ML-r2SCAN+rVV10 shifted to the HSE06 gap gives monoclinic Ca4H2Ag2O4 (P2_1/c) a static electronic birefringence of 0.04.

ML-r2SCAN gives monoclinic LiSO2(AsO4) (P2_1/c) a mean phonon frequency of 487 cm^-1.

ML-r2SCAN predicts that Ca3IrAl3Ga2 (P-62m) has a smallest principal plasma frequency of 3.6 eV.

ML-r2SCAN gives trigonal Sc3MgZn8 (P3m1) a bulk modulus −V(∂P/∂V) of 86 GPa.